Crystal & Theory & Remark & Conduction band discontinuity ΔE_c (positive if higher in the second layer) [eV] \\
\hline
NaTaxNb1−xO3 (x = 0.25)/NaTaO3 heterojunction, coherently strained to (001)-oriented SrTiO3 & an ML model of a dielectric-dependent hybrid + SOC & this method failed a lab check & 0.64 \\
β-Al0.5In0.25Ga1.25O3/β-Al1.5In0.5O3 on β-Al0.5Ga1.5O3(−201) & an ML model of a dielectric-dependent hybrid + SOC & this method failed a lab check & 0.71 \\
BaZrO3/Sr0.5Pb0.5HfO3 on La0.5Bi0.5Ga0.25Sc0.75O3(001) & an ML model of a dielectric-dependent hybrid + SOC & this method failed a lab check & 0.02 \\
β-Al1.25In0.25Ga0.5O3/β-Al0.5In0.25Ga1.25O3 heterojunction, coherently strained to (−201)-oriented β-Al0.75In0.25GaO3 & an ML model of a dielectric-dependent hybrid + SOC & this method failed a lab check & -0.48 \\
β-AlIn0.5Ga0.5O3/β-Al0.5Ga1.5O3 on β-AlGaO3(−201) & an ML model of a dielectric-dependent hybrid + SOC & this method failed a lab check & 0.17 \\
KxNa1−xTaO3 (x = 0.5)/NaNbO3 heterojunction, coherently strained to (001)-oriented Ba0.5Sr0.5ZrO3 & an ML model of a dielectric-dependent hybrid + SOC & this method failed a lab check & -0.56 \\
SrZrxSn1−xO3 (x = 0.25)/BaxCa1−xSnO3 (x = 0.5) heterojunction, coherently strained to (001)-oriented SrHf0.5Sn0.5O3 & an ML model of a dielectric-dependent hybrid + SOC & this method failed a lab check & -1.56 \\
β-Al0.5In0.5GaO3/β-Al1.5In0.5O3 on β-In0.25Ga1.75O3(001) & an ML model of a dielectric-dependent hybrid + SOC & this method failed a lab check & 0.79 \\
β-AlGaO3/β-Al0.75In0.5Ga0.75O3 heterojunction, coherently strained to (001)-oriented β-Al0.75In0.25GaO3 & an ML model of a dielectric-dependent hybrid + SOC & this method failed a lab check & -0.84 \\
La0.5Bi0.5Sc0.5In0.5O3/KTaxNb1−xO3 (x = 0.75) heterojunction, coherently strained to (001)-oriented AgTa0.25Nb0.75O3 & an ML model of a dielectric-dependent hybrid + SOC & this method failed a lab check & -1.49 \\
YAlxSc1−xO3 (x = 0.5)/BaTiO3 heterojunction, coherently strained to (001)-oriented NaNbO3 & an ML model of a dielectric-dependent hybrid + SOC & this method failed a lab check & -3.30 \\
β-Ga2O3/β-AlInxGa1−xO3 (x = 0.25) heterojunction, coherently strained to (−201)-oriented β-Al0.5Ga1.5O3 & an ML model of a dielectric-dependent hybrid + SOC & this method failed a lab check & 0.62 \\